compound; space group; system; method; remark; result
Zn4OSe3; P-43m, #215; neutral Se vacancy (VSe), in the selenium-rich limit; ML-r²SCAN; -; defect formation energy 3.03 eV
CuP2N4; R-3; (11-20) surface, from the bulk band edges; ML-HSE; -; ionisation energy 7.21 eV
Rb3Pb2CeSe6; C2/m; -; ML-r2SCAN+rVV10; -; E_f -1.26 eV/atom
Gd3Al3Co6Re5Pd3; I-43m, #217; (110) surface; ML-r²SCAN; -; WF 3.94 eV
Cs2PbI2Cl4; I4/mmm, #139; -; ML-r2SCAN+rVV10; -; effective mass of holes 1.25 mₑ
YB2; P6/mmm, #191; -; ML-r2SCAN, from the Fermi surface; -; mean free-carrier plasma frequency ωpl 5.38 eV
MnSiSnO4; P-4m2, #115; -; ML-r2SCAN and r2SCAN+rVV10; -; εs 14.4
AgNbS3; R-3; P on S's site; an ML model of the study of a defect (r2SCAN, against HSE06's band edges); further charges may be stable; ΔHf of the defect at EF = E_VBM + Eg/2 in its most favorable growth limit 2.03 eV
Mg8Zn2Sn10As13P7; P-1, #2; -; ML-HSEsol; -; E_f -0.33 eV/atom
Cu2Hf4O11; C2/c; (10-1) surface; ML-r2SCAN+U; -; ionisation energy 6.74 eV
SnAs2; Pnma; In on Sn's site; an ML model of the study of a defect (r2SCAN, against HSE06's band edges); further charges may be stable; ΔHf of the defect at EF = E_VBM + Eg/2 in its most favorable growth limit 0.39 eV
Er2Pt/silicon(100), with In segregated at the interface; -; -; ML-r²SCAN; -; areal energy density of the interface 0.09 J/m2